Estimated by a model fitted to DFT

compound	space group	system	method	result
4H-SiC	-	N_C substitutional defect paired with the Li_C substitutional defect at nearest-neighbour distance	ML-HSE06	binding energy of the pair in charge state +2 0.12 eV
polar orthorhombic HfO2	-	first-neighbour pair formed by a single K interstitial and the C-on-O substitution	ML-predicted HSE06	binding energy (positive if they attract) (C_O(0) + K_i(+1) → C_O–K_i(+1)) 0.52 eV
α-Al2O3	R-3c	La on Al's site next to interstitial Ni	ML-estimated HSE06	energy released by the reaction La_Al(0) + Ni_i(+1) → La_Al–Ni_i(+1) 0.3 eV